These calculated values have been blurred a little, so none is exact.

In approximate DFT (r2SCAN), the energy of the N-site substitutional defect in the first atomic layer on the AlN side, relative to the primary interface site associated with the AlN/GaN(0001) heterostructure with an interfacial N atom replaced by S (at a coverage of 2.85 × 10¹⁴ atoms cm⁻²) is about 0.42 eV.
System: Si_Al, Si_Ga or Si_In at the In0.5Al0.5As/In0.5Ga0.5As(001) interface (at a coverage of 1.44 × 10¹⁴ atoms cm⁻²); functional: approximate DFT (r2SCAN); energy on the In site in the fourth atomic layer of In0.5Ga0.5As relative to the main interface site: about 0.02 eV.
What does approximate hybrid DFT (HSE06) give for the relative energy when substituting for Si in the bulk-like region of Si (main interface site = 0) of a substitutional P impurity (Ge or Si site) at the Ge-on-Si(001) interface (at a coverage of 1.69 × 10¹⁴ atoms cm⁻²)? 0.0 eV.
According to approximate DFT (r2SCAN), the energy for Ga-site substitution in the second GaSb atomic layer with respect to the main interfacial site for the InAs/GaSb(001) heterostructure with an interfacial Ga atom replaced by Ge (at a coverage of 1.33 × 10¹⁴ atoms cm⁻²) equals -0.06 eV.
For the E_rel (N site, In0.25Ga0.75N interior, main interface site = 0) for Sb in place of N at the interface of In0.25Ga0.75N on GaN(0001) (2.85×10¹⁴ per cm²), the approximate hybrid DFT (HSE06) value is 0.09 eV.
For Cd replacing Al or Ga at the interface of AlAs grown on GaAs(001) (at a coverage of 1.56 × 10¹⁴ atoms cm⁻²), we find the approximate hybrid DFT (HSE06) E_rel (Ga site, GaAs interior, main interface site = 0) to be 0.0 eV.
According to approximate DFT (r2SCAN), the energy of the As-site substitutional defect in the first atomic layer on the Al0.25Ga0.75As side, relative to the primary interface site for the Al0.25Ga0.75As/GaAs(001) heterostructure with an interfacial As atom replaced by Se (at a coverage of 1.56 × 10¹⁴ atoms cm⁻²) equals about 0.00 eV.
As for substitutional Al on Ge or Si sites at the Si/Si0.75Ge0.25(001) heterointerface (at a coverage of 1.66 × 10¹⁴ atoms cm⁻²) (remark: the alloy is an ordered stand-in), the energy for Si-site substitution in the second Si0.75Ge0.25 atomic layer with respect to the main interfacial site with approximate hybrid DFT (HSE06) comes out at 0.0 eV.
For Al replacing Ga or In at the interface of In0.25Ga0.75As grown on GaAs(001) (at a coverage of 1.56 × 10¹⁴ atoms cm⁻²), the approximate DFT (r2SCAN) energy for Ga-site substitution in the second In0.25Ga0.75As atomic layer with respect to the main interfacial site is 0.0 eV.
Note that the approximate DFT (r2SCAN) E_rel (Al site, AlN interior, main interface site = 0) for Fe replacing Al or Ga at the interface of AlN grown on GaN(0001) (at a coverage of 2.85 × 10¹⁴ atoms cm⁻²) is about -0.01 eV.
